Estimates from a network trained on simulations for real and hypothetical materials:

1. amorphous Al66Si29B5 oxide: ML-r2SCAN (remark: a learned potential made the glass) static dielectric constant 6.72